# Surrogate-model predictions for real and hypothetical materials (not simulated directly)

ML-r2SCAN meta-GGA run on hexagonal NaSm3SiS7 (P6_3, No. 173) finished: electronic permittivity = 6.3
ML-r2SCAN meta-GGA run on orthorhombic yttrium silver zirconium sulfide YAgZrS4 (Imma, No. 74) finished: electronic permittivity by r2SCAN = 7.5